Surrogate-model predictions

1. diamond, Bi occupying one C site adjacent to Ge occupying one C site: ML-HSE06 (remark: shallow levels aren't counted) +2/+1 thermodynamic level (from VBM) 0.14 eV